Rough figures, taken from calculations and perturbed at random

approximate HSE06 predicts that Ca substituting for Hf adjacent to Ta at a site normally held by Hf in monoclinic HfO2 has a binding energy (attraction positive) for Ca_Hf(-2) + Ta_Hf(0) → Ca_Hf–Ta_Hf(-2) of 0.16 eV.